These calculated values have been blurred a little, so none is exact.

System: the Ti-C pair (Ti_Al–C_O) in alpha-aluminum oxide; functional: approximate HSE06; binding energy (positive if they attract) (between neutral defects): about 2.1 eV.
Within the approximate HSE06 approximation, the binding energy (positive if they attract) (between neutral defects) for the F-Zr pair (F_i–Zr_Si) in quartz (silica) (#154) (remark: Zr_Si–F_i can rearrange into a lower defect; F_i can rearrange into a lower defect) takes the value -0.01 eV.
The approximate HSE06 result for the binding energy (positive if they attract) (between neutral defects) of the vacancy-Hf pair (V_La–Hf_Al) in rhombohedral LAO (#167) (remark: the host may rearrange around Hf_Al–v_La(0)) is 5.6 eV.
Applied to the vacancy-Li pair (V_O–Li_Ga) in beta-gallium(III) oxide, approximate HSE06 gives the binding energy (positive if they attract) (between neutral defects) as about 6.01 eV.
The binding energy (positive if they attract) (between neutral defects) for the Nb-F pair (Nb_Zr–F_O) in monoclinic zirconium dioxide, according to approximate HSE06, is about 1.8 eV.
The approximate HSE06 functional places the binding energy (positive if they attract) (between neutral defects) for the F-Mn pair (F_i–Mn_Ga) in wurtzite gallium nitride (remark: Mn_Ga–F_i can rearrange into a lower defect; F_i can rearrange into a lower defect) at 1.9 eV.
The approximate HSE06 binding energy (positive if they attract) (between neutral defects) for N on O's site next to Y on Ge's site in alpha-quartz GeO2 (P3121) (remark: N_O–Y_Ge can rearrange into a lower defect; Y_Ge can rearrange into a lower defect) is about 1.21 eV.
The binding energy (positive if they attract) (between neutral defects) obtained with approximate HSE06 for Al on Ge's site next to Ga on Ge's site in diamond-cubic Ge (Fd-3m) (remark: Al_Ge–Ga_Ge(0) may not be converged) is -0.4 eV.
The binding energy (positive if they attract) (between neutral defects) obtained with approximate HSE06 for Hf on Si's site next to interstitial H in alpha-quartz SiO2 (P3221) is 0.29 eV.
Approximate HSE06 puts the binding energy (positive if they attract) (between neutral defects) for the H-vacancy pair (H_i–V_S) in cubic zinc sulphide at 2.0 eV.
The approximate HSE06 number for the binding energy (positive if they attract) (between neutral defects) of N on O's site next to O on N's site in Si2N2O (Cmc21) is 3.03 eV.
Going by approximate HSE06, the binding energy (positive if they attract) (between neutral defects) for the Na-Cl pair (Na_Zn–Cl_O) in zincite (zinc oxide) (remark: a level of Na_Zn may be missing) should be 3.5 eV.
Evaluating the binding energy (positive if they attract) (between neutral defects) for the Al-Al pair (Al_Zn–Al_Zn) in sphalerite zinc telluride with approximate HSE06 gives 1.0 eV.
Within approximate HSE06, the binding energy (positive if they attract) (between neutral defects) for the Mg-Ge pair (Mg_C–Ge_C) in carbon (#227) comes to 3.0 eV.
With the approximate HSE06 functional, the binding energy (positive if they attract) (between neutral defects) for the Te-Cd pair (Te_P–Cd_Ga) in cubic gallium phosphide works out to about 2.42 eV.
Using approximate HSE06, we find that the binding energy (positive if they attract) (between neutral defects) for Sc on Ga's site next to Zn on Ga's site in wurtzite GaN (P63mc) is -0.19 eV.
At the approximate HSE06 level, the binding energy (positive if they attract) (between neutral defects) for the Si-O pair (Si_In–O_P) in zinc-blende indium phosphide (#216) is 0.69 eV.
Question: For the Ti-Ca pair (Ti_Zr–Ca_Zr) in monoclinic zirconium dioxide (remark: the host may rearrange around Ca_Zr–Ti_Zr(0); the host may rearrange around Ca_Zr(0)), what is the binding energy (positive if they attract) (between neutral defects) in approximate HSE06? Answer: 0.8 eV.
